Machine-learning estimates for known or invented materials (not simulated directly)

## glassy Si-Sc-La-O (cation ratio Si:Sc:La = 48:29:23)
ML-r2SCAN results
remark: a learned potential made the glass
per-atom formation energy: -3.35 eV/atom

## melt-quenched amorphous Si0.31Sb0.15Te0.16Se0.38
ML-r2SCAN+D3 results
remark: a learned potential made the glass
per-atom formation energy: -0.17 eV/atom

## melt-quenched amorphous As0.52Sb0.18Se0.02S0.28
ML-r2SCAN+D3 results
remark: a learned potential made the glass
per-atom formation energy: 0.01 eV/atom

## melt-quenched amorphous silicon yttrium titanium oxynitride (Y/(Si+Y+Ti) = 0.46, Ti/(Si+Y+Ti) = 0.05, N/(N+O) = 0.37)
ML-r2SCAN results
remark: a learned potential made the glass
per-atom formation energy: -2.62 eV/atom